crystal & functional & remark & result \\
\hline
Ti$_3$Pt/amorphous Al$_2$O$_3$ interface & ML-DFT-r2SCAN & a learned potential made the glass; this method failed a lab check & effective gate work function φ$_m$,eff 3.81 eV \\
AlGaAs (Al fraction 0.375)/GaAs, pseudomorphic on Ge$_{0.9375}$Sn$_{0.0625}$(110) & ML-HSE06 with spin–orbit coupling & this method failed a lab check & CBO (GaAs relative to Al$_{0.375}$Ga$_{0.625}$As) -0.31 eV \\